Read every value below as a machine-learned estimate of what the stated method would give, not as a calculation or measurement. Some random noise has been added.

The ML-estimated HSE06 functional places the neutral-pair binding energy (positive when the pair is more stable than its separate neutral parts) for the Pt-on-Si substitution and an extra vanadium atom between lattice sites on neighbouring sites in Si3N4 at 5.6 eV.
For one Pd atom in an interstitial position in the interfacial region of Ag (fcc)/Ge(111) (remark: an idealized interface), we find the ML-estimated r2SCAN best-site segregation energy (interface minus semiconductor interior) to be -0.9 eV.
We consider C at a site normally held by Si next to a single Sb atom replacing O in HfSiO4, for which the ML-estimated HSE06 complex binding energy (sum of the two neutral formation energies minus that of the neutral pair) is 2.5 eV.
For W on the Si sublattice immediately neighbouring one Re atom in place of a host Si atom in SiGe, ordered as zinc blende (the real alloy is random), the ML-estimated HSE06 defect binding energy (pair and separate parts all uncharged, positive means bound) is about 1.3 eV.
If you need the defect-pair binding energy for one Br atom in place of a host S atom and one W atom in an interstitial position in adjacent positions in the bulk 2H-WS2 lattice (remark: all defects neutral), ML-estimated HSE06 gives 0.0 eV.
For the Sb_Si substitutional defect at the interface of Si(001) with an overlayer of TiSb (relaxed from COD 1531830) (remark: an idealized interface), the segregation energy (negative when the best interface site is more stable than a site inside the semiconductor) at the ML-estimated r2SCAN level of theory is -1.28 eV.
Evaluating the separation energy per unit area (after relaxation, impurity kept on the side that minimizes the energy) for the Ba(110)-on-N-ended Ti3AlN(001) (antiperovskite structure) interface carrying B at a dose of 1.3e15 cm^-2 (remark: this method has passed no lab check, and failed one on pairs that react) with ML-estimated r2SCAN+rVV10 gives about 2.8 J/m2.
Note that the ML-estimated HSE06 binding energy (cost of moving the two defects far apart, all species neutral) for an extra O atom between lattice sites with Br at a site normally held by Ge as its nearest neighbour in SiGe, ordered as zinc blende (the real alloy is random) is 2.5 eV.
The short answer is that the ML-estimated HSE06 defect-pair binding energy for a single Cu interstitial paired with one S atom in an interstitial position at nearest-neighbour distance in zinc-blende InP (remark: all defects neutral) is about 1.0 eV.
Here the trap binding energy (last interstitial only, all species neutral, positive if trapped) for interstitial B attached to the dopant-decorated vacancy Se3V in germanium is given by ML-estimated HSE06 as 1.4 eV.
Evaluating the impurity-modified work of separation for CuAl2-type Ta2B(101) coated with Au(001), with an amount of Cl equivalent to 1.06 ML at the boundary (remark: this method has passed no lab check, and failed one on pairs that react) with ML-estimated r2SCAN+rVV10 gives 1.15 J/m².
Evaluating the pairing energy (isolated neutral defects minus neutral pair, positive if bound) for a defect pair in HfZrO4 with the As_O substitutional defect next to As at a site normally held by O with ML-estimated HSE06 gives 1.73 eV.
As for the first-neighbour pair formed by an interstitial Nb atom and a single Bi atom replacing Si in SiGe, ordered as zinc blende (the real alloy is random) (remark: all defects neutral), the binding energy with ML-estimated HSE06 comes out at -0.2 eV.
ML-estimated r2SCAN+rVV10 predicts the work of separation after relaxation for K(110) on TaN(110) (rock salt structure) with an amount of B equivalent to 2.17 ML where the two meet (remark: this method has passed no lab check, and failed one on pairs that react) to be 1.5 J/m².
For the work of separation after relaxation of the Sb(0001)/Mo-ended cubic perovskite-type SrMoO3(001) boundary decorated with a sheet density of 6.4e14 F atoms per cm² (remark: this method has passed no lab check, and failed one on pairs that react), ML-estimated r2SCAN+rVV10 yields about 0.3 J/m².
The minimum segregation energy (interface minus semiconductor interior, at the most favourable site) for Cr at an interstitial site placed at the Ni3B (relaxed from COD 8102955)-on-Si(110) interface (remark: an idealized interface), according to ML-estimated r2SCAN, is -2.2 eV.
Note that the ML-estimated r2SCAN segregation energy (dopant energy at the best interface site minus that inside the semiconductor) for one Sc atom in an interstitial position at the plane of contact between amorphous Y0.8Ta0.2O1.7 and SiGe3(001) (remark: an idealized interface; a learned potential made the glass) is -3.5 eV.
Applied to one B atom in an interstitial position placed at the amorphous Ga2O3-on-Si(001) interface (remark: an idealized interface; a learned potential made the glass), ML-estimated r2SCAN gives the segregation energy (energy change on moving the dopant from inside the semiconductor to its most stable interface site) as -1.4 eV.
